Values estimated by a neural network for materials that may not exist (not first-principles results)

crystal, symmetry, case, method, remark, result
CaLa₂Te₄, "P2/m, #10", -, ML-DFT-r2SCAN, -, rigidity modulus 18 GPa
Fr₂LiNbS₄, "P1̄, #2", -, ML-r2SCAN+rVV10, -, average electron effective mass 2.3 mₑ
Rh₂SbLa, "P6̄m2, #187", (101̄0) face, ML-r2SCAN+rVV10, -, γ_surf 1.4 J m⁻²
C222₁ BaNb₂O₆(010) on top of C2/c SrSiO₃(111̄), -, -, ML-r2SCAN+rVV10, this method failed a lab check, separation work 1.0 J m⁻²
Ca₂ZnP₂, "P2₁/c, #14", -, ML-DFT-r2SCAN, -, enthalpy of formation -1.1 eV per atom
CuGe₂, "Pnma, #62", -, ML-DFT-r2SCAN, -, ρ(300 K) 17 μΩ-cm
SiFeP₂, "Pmc2₁, #26", (110) face, an ML model of the study of adsorption in HSE06+D4 (starting from r2SCAN's structures), -, OH adsorption energy (HSE06+D4) -0.7 eV
P3̄m1 HfTe₂(0001) on top of P4₂/nmc ZrO₂(101), -, -, ML-r2SCAN+rVV10, this method failed a lab check, separation work 0.4 J m⁻²
amorphous Sb54Al46 oxide, -, -, an ML model of a learned potential, -, dens. 4.0 g cm⁻³
Al₀.₁₂₅Ga₀.₈₇₅As₀.₃₇₅Sb₀.₆₂₅–In₀.₃₁₂₅Ga₀.₆₈₇₅As₀.₃₁₂₅Sb₀.₆₈₇₅ heterointerface on InP(001), -, -, ML-HSE06 + spin-orbit coupling, this method failed a lab check, valence band offset ΔEv (positive if lower in In₀.₃₁₂₅Ga₀.₆₈₇₅As₀.₃₁₂₅Sb₀.₆₈₇₅) -0.2 eV
Sr₃AlCuCCl₄O₈, "R3m, #160", -, ML-DFT-HSE06, -, predicted Eg 4.3 eV
amorphous Ba14Ge11S41Te34, -, -, ML-r2SCAN+rVV10, a learned potential made the glass, dens. 4.4 g cm⁻³
Y₀.₅Bi₀.₅Al₀.₅Lu₀.₅O₃–CaSnO₃ heterointerface on Sr₀.₅Ca₀.₅SnO₃(001), -, -, an ML model of a dielectric-dependent hybrid + spin-orbit coupling, this method failed a lab check, valence band offset ΔEv (positive if lower in CaSnO₃) 1.8 eV
Al₇InSb₄P₄, "P4̄3m, #215", -, ML-HSEsol, without LO-TO splitting, maximum zone-center phonon frequency (no LO-TO splitting) 423 cm^-1
MgAg4SeS4, C2/m, -, ML-DFT-r2SCAN, -, enthalpy of formation -0.3 eV per atom
GaAsP (P content 12.5%)–Al₀.₁₈₇₅Ga₀.₈₁₂₅As₀.₆₂₅P₀.₃₇₅ heterointerface on GaAs(001), -, -, ML-HSE06 + spin-orbit coupling, this method failed a lab check, conduction band offset ΔEc (positive if lower in GaAs₀.₈₇₅P₀.₁₂₅) 0.2 eV
Pt₂OF₅, "R3m, #160", -, ML-r2SCAN+U, -, average electron effective mass 4 mₑ
KThAsSe, "R3m, #160", -, ML-HSE06+D3, -, ε(0) 15
La4Pd12Au, Im-3m, -, ML-DFT-r2SCAN, -, enthalpy of formation -0.8 eV per atom
Nd₂MoO₆, "I4₁/acd, #142", "(101) face, from the bulk band edges", ML-DFT-r2SCAN, 4f levels left out, ionization energy 6.4 eV
SiTeS, "P2₁/c, #14", -, ML-DFT-r2SCAN, -, enthalpy of formation -0.4 eV per atom
Na₄LiAsO₆, "C2/m, #12", -, ML-DFT-r2SCAN, -, effective mass (holes) 7 mₑ
BiScS3, P21/m, S on Sc's site, ML-DD-RSH-CAM, further charges may be stable, donor level (+/0) above Ev 0.7 eV
ZnGa₂TeSe₃, "P1, #1", "Va_Se× center, Se-rich", ML-r2SCAN+rVV10, -, ΔEf 2.7 eV
bilayer CoCl₂, -, -, ML-r2SCAN+rVV10, this method failed a lab check, interfacial work of separation 0.21 J m⁻²
F-43m TaRuSb(100) on F-43m CdTe(110), -, -, ML-r2SCAN+rVV10 with HSE06 band edges, -, valence band offset ΔEv (positive if lower in CdTe) 0.6 eV
ZrAl₂C₃, "C2/m, #12", -, ML-DFT-r2SCAN, -, compression modulus 186 GPa
Ca₄SeS₃, "Pbam, #55", -, ML-DFT-r2SCAN, -, electronic part of the relative permittivity at the r²SCAN level 4.7
Sr2AlGa3, Fmmm, -, ML-DFT-r2SCAN, -, unscreened plasma frequency 3.5 eV
Cs2KAs, F-43m, "K and Cs on each other's sites, charge: 0", ML-r2SCAN+rVV10, -, ΔE for site exchange of a nearby atom pair 0.0 eV
Ni with Ti in solid solution (800 K), -, -, ML-DFT-r2SCAN, -, free energy of solute segregation to grain boundaries -0.4 eV
Ga(010) bonded to HfSiO₄(100), -, -, ML-r2SCAN+rVV10, this method failed a lab check, ideal work of separation (W_sep) 0.7 J m⁻²